Surrogate-model predictions

We ran estimated HSE06 on the copper-molybdenum pair (Cu$_{\mathrm{i}}$–Mo$_{\mathrm{Hf}}$) in monoclinic hafnium(IV) oxide (remark: shallow levels aren't counted) and found that its (4+/3+) defect level below the bottom of the conduction band is 3.96 eV. We ran ML-estimated HSE06 on the calcium-beryllium pair (Ca$_{\mathrm{Zr}}$–Be$_{\mathrm{Zr}}$) in monoclinic zirconium(IV) oxide and found that its pair binding energy (Be$_{\mathrm{Zr}}^{0}$ + Ca$_{\mathrm{Zr}}^{0}$ → (Be$_{\mathrm{Zr}}$–Ca$_{\mathrm{Zr}}$)$^{0}$, energy released on pairing) is 1.54 eV. We ran ML-predicted HSE06 on a substitutional vanadium impurity at the silicon site paired with a substitutional vanadium impurity at the silicon site in 4H-carborundum in P6$_3$mc (remark: shallow levels aren't counted) and found that its (2+/+) defect level above the top of the valence band is 0.45 eV. When the molybdenum-magnesium pair (Mo$_{\mathrm{Al}}$–Mg$_{\mathrm{Al}}$) in aluminium nitride (AlN) is calculated with estimated HSE06, the pair binding energy (Mg$_{\mathrm{Al}}^{-}$ + Mo$_{\mathrm{Al}}^{-}$ → (Mg$_{\mathrm{Al}}$–Mo$_{\mathrm{Al}}$)$^{2-}$, energy released on pairing) is -0.41 eV. When the phosphorus-lithium pair (P$_{\mathrm{O}}$–Li$_{\mathrm{Al}}$) in α-aluminum(III) oxide in R$\bar{3}$c is calculated with ML-HSE06, the pair binding energy (Li$_{\mathrm{Al}}^{0}$ + P$_{\mathrm{O}}^{5+}$ → (Li$_{\mathrm{Al}}$–P$_{\mathrm{O}}$)$^{5+}$, energy released on pairing) is 5.8 eV. We ran surrogate HSE06 on the cobalt-sulfur pair (Co$_{\mathrm{i}}$–S$_{\mathrm{Si}}$) in elemental silicon (Si) (remark: shallow levels aren't counted) and found that its (+/0) defect level above the top of the valence band is 1.01 eV.